Estimated by a model fitted to DFT

With surrogate HSE06 hybrid DFT, we obtain for Al on Ga's site next to Fe on In's site in InGaZnO4 (P2/m) (an ordered alloy) (remark: shallow levels aren't counted) a transition level below conduction band (0/-1) of 0.39 eV. Calculations on Nb(Mo)-Kᵢ in 2H-molybdenum disulfide with surrogate HSE06 hybrid DFT yield a binding energy (positive if they attract) (Nb_Mo(-1) + K_i(+1) → Nb_Mo–K_i(0)) of 0.39 eV. Calculations on a vacancy of Al next to a vacancy of Al in θ-Al2O3 (C2/m) with ML-estimated HSE06 hybrid DFT yield a binding energy (positive if they attract) (v_Al(-1) + v_Al(-1) → v_Al–v_Al(-2)) of 0.5 eV. With estimated HSE06 hybrid DFT, we obtain for As on Ti's site next to Nb on Ti's site in anatase TiO2 (I41/amd) (remark: shallow levels aren't counted) a transition level above valence band (+2/0) of 3.26 eV. Calculations on Lu(Hf)-Lu(Hf) in o-hafnium oxide (Pca2₁) with ML-estimated HSE06 hybrid DFT (remark: shallow levels aren't counted) yield a transition level below conduction band (+1/0) of 5.61 eV. With ML-HSE06 hybrid DFT, we obtain for Be(Zr)-Ga(Zr) in monoclinic zirconia (remark: shallow levels aren't counted) a transition level above valence band (-1/-3) of 1.88 eV. With surrogate HSE06 hybrid DFT, we obtain for Cu(In)-Ni(In) in indium phosphide (InP) (remark: shallow levels aren't counted) a transition level above valence band (-1/-2) of 0.65 eV. Calculations on F on Si's site next to interstitial Cu in 4H-SiC (P63mc) with ML-predicted HSE06 hybrid DFT (remark: shallow levels aren't counted) yield a transition level above valence band (+1/0) of 1.4 eV. Calculations on Te on O's site next to interstitial C in bixbyite In2O3 (Ia-3) with ML-estimated HSE06 hybrid DFT yield a binding energy (positive if they attract) (between neutral defects) of 0.44 eV. Calculations on Sᵢ diffusion in α-quartz silica (charge state +1) with surrogate r2SCAN meta-GGA yield a migration barrier of 0.8 eV. With ML-predicted HSE06 hybrid DFT, we obtain for B(C)-Cuᵢ in cubic diamond (carbon) (remark: shallow levels aren't counted) a transition level above valence band (0/-1) of 4.76 eV. With ML-estimated HSE06 hybrid DFT, we obtain for Nb on Zn's site next to a vacancy of Zn in zinc-blende ZnSe (F-43m) a binding energy (positive if they attract) (Nb_Zn(+1) + v_Zn(0) → Nb_Zn–v_Zn(+1)) of 0.29 eV.